ML-r2SCAN and HSE06 gives Cd4Cu2AgHgF16 (P-1) a high-frequency dielectric constant ε∞ of 2.66.
ML-HSE06 hybrid DFT predicts that LiTlMnI4 (P2_1/c, #14) has a high-frequency dielectric constant ε∞ of 4.23.
ML-HSE06, on the structure from r2SCANh predicts that Cs7SbO6 (Pmn2_1, #31) has an ε∞ (HSE06) of 3.10.
ML-HSE06 hybrid DFT gives Ca4SnAs4 (P2_12_12_1, #19) a high-frequency dielectric constant ε∞ of 9.1.
ML-r2SCAN meta-GGA predicts that Li2LaGa2Bi7Au4O22 (P-1) has a clamped-ion permittivity ε∞ computed with the r2SCAN functional of 5.83.
ML-PBEsol+U gives SeZnO3 (Pnma, #62) a high-frequency dielectric constant ε∞ of 4.48.
ML-r2SCAN meta-GGA predicts that FeSi2 (Pnnm) has a clamped-ion permittivity ε∞ computed with the r2SCAN functional of 22.9.
ML-HSE06 hybrid DFT predicts that Sc3Al5O12 (Ia-3d, #230) has a high-frequency dielectric constant ε∞ of 3.48.
ML-r2SCANh predicts that Zn2ScAsO6 (C2/c, #15) has a high-frequency dielectric constant ε∞ of 3.79.
ML-HSE06 hybrid DFT gives TlFe2Te3 (Cmcm, #63) a high-frequency dielectric constant ε∞ of 11.4.
ML-r2SCAN meta-GGA predicts that KNaAgAsSe4 (P-1) has a clamped-ion permittivity ε∞ computed with the r2SCAN functional of 5.77.
ML-r2SCAN meta-GGA predicts that La2Zn2O2Te2Se (I-4m2, #119) has a clamped-ion permittivity ε∞ computed with the r2SCAN functional of 7.02.